ML estimates for real and hypothetical materials.

ML-r2SCAN+rVV10 gives 2L-TaTe3 (remark: this method failed a lab check) an energy per unit area required to separate the layers of 0.404 J m⁻².
ML-r2SCAN+rVV10 gives bilayer YPS4 (remark: this method failed a lab check) an energy per unit area required to separate the layers of 0.217 J m⁻².
ML-r2SCAN+rVV10 predicts that bilayer Ga2Si4O11 (remark: this method failed a lab check) has an energy per unit area required to separate the layers of 0.270 J m⁻².
ML-r2SCAN+rVV10 predicts that 2L-LuS2 (remark: this method failed a lab check) has an energy per unit area required to separate the layers of 0.357 J m⁻².
ML-r2SCAN+rVV10 gives 2L-Ta2AgS4 (remark: this method failed a lab check) an energy per unit area required to separate the layers of 0.404 J m⁻².
ML-r2SCAN+rVV10 predicts that bilayer TaPdTe5 (remark: this method failed a lab check) has an energy per unit area required to separate the layers of 0.351 J m⁻².
ML-r2SCAN+rVV10 predicts that 2L-ZrBr (remark: this method failed a lab check) has an energy per unit area required to separate the layers of 0.277 J m⁻².
ML-r2SCAN+rVV10 gives the TaSe2Br2 homobilayer (parent space group 12) (remark: this method failed a lab check) an energy per unit area required to separate the layers of 0.231 J m⁻².
ML-r2SCAN+rVV10 predicts that 2L-MnCl2 (remark: this method failed a lab check) has an energy per unit area required to separate the layers of 0.188 J m⁻².
ML-r2SCAN+rVV10 gives bilayer HfZrS6 (remark: this method failed a lab check) an energy per unit area required to separate the layers of 0.325 J m⁻².
ML-r2SCAN+rVV10 predicts that bilayer TaOsS4 (remark: this method failed a lab check) has an energy per unit area required to separate the layers of 0.362 J m⁻².
ML-r2SCAN+rVV10 gives 2L-NiC2S2O6F6 (remark: this method failed a lab check) an energy per unit area required to separate the layers of 0.151 J m⁻².